Crystal & Space group & Case & Method & Barrier height for migration [eV] \\
\hline
trigonal Ba$_3$InTi$_2$O$_9$ & P$\bar{3}$m1, #164 & vacancy-mediated O self-diffusion, path: the easiest & ML-r2SCAN on a learned potential's paths & 0.85 \\
monoclinic LiZnBS$_3$ & Cc, #9 & vacancy-mediated S self-diffusion, ion charge: -2, path: the easiest & ML-HSE06 on a learned potential's paths & 1.23 \\
monoclinic ZnV$_2$O$_6$ (zinc metavanadate) & C2/m, #12 & vacancy-mediated Zn self-diffusion, ion charge: 2, path: the easiest & ML-HSE06 on a learned potential's paths & 0.66 \\
tetragonal KCuMnS$_2$ & I$\bar{4}$m2, #119 & diffusion of interstitial S, path: the easiest & ML-HSE06 on a learned potential's paths & 0.60 \\
zinc-blende mercuric oxide & - & vacancy-mediated O self-diffusion, path: the easiest & ML-r2SCAN+rVV10 on a learned potential's paths & 0.78 \\
cubic BiO (bismuth monoxide) & Fm$\bar{3}$m, #225 & vacancy-mediated O self-diffusion, path: the easiest & ML-r2SCAN on a learned potential's paths & 0.80 \\
trigonal Zn$_2$In$_4$Te$_5$S & P312, #149 & diffusion of interstitial Te, path: the easiest & ML-r2SCAN+rVV10 on a learned potential's paths & 0.52 \\
Ba6Zr2TiTe12 & C2 & Te migration by the vacancy mechanism, charge: -2, path: the easiest & ML-r2SCAN+rVV10 on a learned potential's paths & 1.00 \\
hexagonal Sc$_2$PSe & P6$_3$/mmc, #194 & vacancy-mediated Se self-diffusion, path: the easiest & ML-r2SCAN on a learned potential's paths & 2.54 \\
C16H11Cl3O5 & P-1 & O migration by the vacancy mechanism, charge: -2, path: the easiest & ML-r2SCAN on a learned potential's paths & 0.97 \\
Ca6ZrO8 & Fm-3m & Ca migration by the vacancy mechanism, charge: 2, path: the easiest & ML-r2SCAN on a learned potential's paths & 1.16 \\
orthorhombic LiGaSiO$_4$ & Imma, #74 & vacancy-mediated Ga self-diffusion, ion charge: 3, path: the easiest & ML-HSE06 on a learned potential's paths & 1.25 \\
Ta2TiNbInN3 & Immm & N migration by the interstitial mechanism, path: the easiest & ML-r2SCAN on a learned potential's paths & 1.22 \\
Tb2Ti2O7 & Fd-3m & Tb migration by the interstitial mechanism, charge: 3, path: the easiest & ML-r2SCAN+U on a learned potential's paths & 1.69 \\
Sr3(BH4)3(BO3) & Cmc21 & Sr migration by the vacancy mechanism, charge: 2, path: the easiest & ML-HSE06 on a learned potential's paths & 1.43 \\
cubic Pm$_3$SnC & Pm$\bar{3}$m, #221 & vacancy-mediated Pm self-diffusion, path: the easiest & ML-r2SCAN on a learned potential's paths & 1.32 \\